| crystal | method | remark | electron barrier [eV] |
|---|---|---|---|
| PdCoO₂–Si(110) interface, with segregated Cl | ML-r²SCAN with HSE06 band edges | this method failed a lab check | 0.2 |
| HfN–AlGaSb₂(110) interface | ML-r²SCAN with HSE06 band edges | this method failed a lab check | 0.5 |